Machine-learning estimates for possibly hypothetical materials (not simulated directly).

| crystal | space group | method | result |
|---|---|---|---|
| ordered Nb₀.₂₅Ta₀.₇₅W₂ | #156 | ML-r²SCAN | unscreened plasma energy of the conduction electrons 5.27 eV |
| Al₂Pt₂YSr | #164 | ML-r²SCAN | Re εr at 633 nm wavelength -7.0 |
| Mg3BeO4 | I-42m | ML-r2SCAN+rVV10 and r2SCAN | largest effective transverse piezoelectric coefficient of a clamped film 0.98 C/m² |
| Sr₂Gd₂B₄O₁₁ | #2 | ML-r²SCAN | Young modulus 112 GPa |